# Values estimated by a neural network for materials that may not exist (not calculations)

ML-DFT (r2SCAN) run on Rb4MgMoN4 [I222] (remark: without LO-TO splitting) finished: top zone-centre optical mode = 847 1/cm
ML-DFT (r2SCAN) run on NaBa3NbO6 (sodium barium niobium oxide) [R-3c] (remark: without LO-TO splitting) finished: top zone-centre optical mode = 664 1/cm
ML-DFT (r2SCAN) run on Fe7Ge3S13 [P1] (remark: without LO-TO splitting) finished: top zone-centre optical mode = 390 1/cm
ML-r²SCAN+rVV10 run on UH12Sn8O6 [P-1] (remark: without LO-TO splitting) finished: top zone-centre optical mode = 2910 1/cm